Calculated results with some random noise added

| Formula | Space group | System | Theory | Remark | Result |
|---|---|---|---|---|---|
| monoclinic HfO₂ | - | Al_{Hf}-Sn_{Hf} | approximate hybrid DFT (HSE06) | the host may rearrange around Al_Hf–Sn_Hf(+1); the host may rearrange around Al_Hf(+1) | binding energy Eb for (Al_{Hf}–Sn_{Hf})• from Al_{Hf}• + Sn_{Hf}× (isolated defects minus complex) 0.67 eV |
| corundum (Al₂O₃) | - | F_{O}-Y_{Al} | approximate hybrid DFT (HSE06) | - | binding energy Eb for neutral defects (isolated defects minus complex) 0.94 eV |
| diamond cubic Si | Fd-3m | Al on Si's site next to Sn on Si's site | approximate hybrid DFT (HSE06) | Al_Si–Sn_Si(0) may not be converged | binding energy Eb for (Al_{Si}–Sn_{Si})× from Al_{Si}′ + Sn_{Si}× + h⁺ (isolated defects minus complex) -0.13 eV |
| cubic diamond (C) | - | Mg_{C}-O_{C} | approximate hybrid DFT (HSE06) | - | binding energy Eb for neutral defects (isolated defects minus complex) 6.11 eV |
| hexagonal La₂O₃ | - | F_{O}-v_{O} | approximate hybrid DFT (HSE06) | - | binding energy Eb for (F_{O}–v_{O})′′′ from F_{O}′ + v_{O}′′ (isolated defects minus complex) 0.38 eV |
| beta-Si₃N₄ | - | C_{N}-Hᵢ | approximate hybrid DFT (HSE06) | - | binding energy Eb for (C_{N}–Hᵢ)′′ from C_{N}′ + Hᵢ′ (isolated defects minus complex) -0.28 eV |
| α-quartz SiO₂ | - | C_{O}-Ge_{Si} | approximate hybrid DFT (HSE06) | C_O–Ge_Si(+2) has rearranged away from the named sites; C_O–Ge_Si can rearrange into a lower defect | binding energy Eb for (C_{O}–Ge_{Si})•• from C_{O}•• + Ge_{Si}× (isolated defects minus complex) 1.86 eV |
| InGaZnO4 | P2/m | N on O's site next to interstitial F, an ordered alloy | approximate hybrid DFT (HSE06) | N_O–F_i(+2) can rearrange into a lower defect; N_O–F_i can rearrange into a lower defect; N_O(+5) may not be converged; F_i can rearrange into a lower defect | binding energy Eb for Fermi energy at the valence band edge (isolated defects minus complex) -1.82 eV |
| cubic Sc2O3 | Ia-3 | Zr on Sc's site next to a vacancy of Sc | approximate hybrid DFT (HSE06) | the host may rearrange around Zr_Sc–v_Sc(+2); the host may rearrange around v_Sc(+2); a lower state of v_Sc(+2) may be missing | binding energy Eb for Fermi level at the host's own trapped hole's level (isolated defects minus complex) -0.19 eV |
| beta-Ga₂O₃ | - | Ca_{Ga}-Fe_{Ga} | approximate hybrid DFT (HSE06) | - | binding energy Eb for Fermi energy at the conduction band edge (isolated defects minus complex) -0.11 eV |
| 2H-WS₂ | #194 | Cl_{S} defect | approximate hybrid DFT (HSE06) | at or just beyond a band edge in HSE06 | E(0/1-) - E_VBM 1.71 eV |
| orthorhombic YF₃ | - | Znᵢ diffusion, neutral charge state | approximate DFT (r2SCAN) | - | energy barrier for migration along [0 1 0] 0.56 eV |
| tetragonal SnO | - | Fᵢ diffusion, 1- charge state | approximate DFT (r2SCAN) | - | Em in the (0 0 1) plane 0.26 eV |
| zinc-blende GaSb | - | Si_{Sb}-v_{Sb} | approximate hybrid DFT (HSE06) | Si_Sb–v_Sb can rearrange into a lower defect; v_Sb can rearrange into a lower defect | binding energy Eb for (Si_{Sb}–v_{Sb})•• from Si_{Sb}′ + v_{Sb}• + 2 h⁺ (isolated defects minus complex) 0.77 eV |
| wurtzite GaN | #186 | As_{N}-Si_{Ga} | approximate hybrid DFT (HSE06) | - | binding energy Eb for neutral defects (isolated defects minus complex) 0.27 eV |
| bulk 2H-MoS₂ | - | Zrᵢ diffusion, neutral charge state | approximate DFT (r2SCAN) | In r2SCAN a form with the displaced host atom further from the guest, or the host further rearranged, lies up to 0.3 eV below the lowest compact form | Em in the (0 0 1) plane 1.24 eV |
| 2H-AlN | - | B_{Al}-v_{Al} | approximate hybrid DFT (HSE06) | B_Al–v_Al can rearrange into a lower defect | E_CBM - E(1+/0) 4.83 eV |
| bixbyite Y₂O₃ | - | Bᵢ diffusion, 3+ charge state | approximate hybrid DFT (HSE06) | - | barrier to long-range migration in three dimensions 2.55 eV |
| ZrHfO₄ | #7 | Sc_{Hf}-Y_{Zr}, ordered arrangement of the alloy atoms | approximate hybrid DFT (HSE06) | - | E(0/2-) - E_VBM 0.71 eV |
| 4H-SiC | #186 | Ge_{Si}-Ti_{Si} | approximate hybrid DFT (HSE06) | - | binding energy Eb for (Ge_{Si}–Ti_{Si})′ from Ge_{Si}× + Ti_{Si}′ (isolated defects minus complex) 0 eV |
| MgO | #225 | Ga_{Mg}-v_{Mg} | approximate hybrid DFT (HSE06) | - | E(2+/1+) - E_VBM 0.3 eV |
| zinc-blende SiGe | F-43m | As on Si's site next to As on Si's site, an ordered alloy | approximate hybrid DFT (HSE06) | As_Si–As_Si(+2) can rearrange into a lower defect; As_Si–As_Si can rearrange into a lower defect | E_CBM - E(2+/1+) -0.05 eV |
| diamond-cubic Ge | #227 | S_{Ge}-Fᵢ | approximate hybrid DFT (HSE06) | - | binding energy Eb for Fermi energy at the conduction band edge (isolated defects minus complex) 0.47 eV |
| CaF2 | Fm-3m | Al migration by the interstitial mechanism, fluorite-type, charge +1 | approximate DFT (r2SCAN) | - | barrier to long-range migration in three dimensions 0.79 eV |
| c-BN | - | Si_{B}-Si_{B} | approximate hybrid DFT (HSE06) | - | E_CBM - E(2+/1+) 2.06 eV |
| sphalerite (ZnS) | - | v_{Zn}-v_{Zn} | approximate hybrid DFT (HSE06) | v_Zn–v_Zn can rearrange into a lower defect | E_CBM - E(2-/3-) 1.64 eV |
| monoclinic ZrO₂ | #14 | C_{O}-Y_{Zr} | approximate hybrid DFT (HSE06) | - | binding energy Eb for (C_{O}–Y_{Zr})′ from C_{O}× + Y_{Zr}′ (isolated defects minus complex) 0.21 eV |
| zinc-blende AlAs | F-43m | O on As's site next to a vacancy of As | approximate hybrid DFT (HSE06) | the host may rearrange around O_As–v_As(-1); O_As–v_As(-2) can rearrange into a lower defect; O_As–v_As can rearrange into a lower defect; at or just beyond a band edge in HSE06 | E(1-/2-) - E_VBM 2.34 eV |
| zinc-blende GaAs | F-43m | O on As's site next to Zn on Ga's site | approximate hybrid DFT (HSE06) | the host may rearrange around O_As(-1) | binding energy Eb for Fermi energy at the conduction band edge (isolated defects minus complex) -0.19 eV |